Values estimated by a neural network for materials that may not exist

| Crystal | Symmetry | Theory | Root-mean-square Fermi velocity [×10⁵ m/s] |
|---|---|---|---|
| orthorhombic LaSe₂ZnIn | Imm2 | ML-DFT-r2SCAN | 5.26 |
| orthorhombic Y₈Cu₉Au₃ | Cmce | ML-DFT-r2SCAN | 3.34 |
| tetragonal Ta₃Mn₂ | I4/mmm | ML-DFT-r2SCAN | 5.91 |
| tetragonal Ti₃CrCo₂ | P4/mmm | ML-DFT-r2SCAN | 3.38 |
| monoclinic Bi₄Ge₃Te | Pm | ML-r2SCAN+rVV10 | 6.41 |
| orthorhombic Sr₂LaMg₂CoGe₉ | Cmmm | ML-DFT-r2SCAN | 4.99 |
| triclinic Yb₂VZn₂FeIr₂ | P1̄ | ML-DFT-r2SCAN | 1.71 |
| rhombohedral Mn₂Ru₄GaFe | R3̄m | ML-DFT-r2SCAN | 2.66 |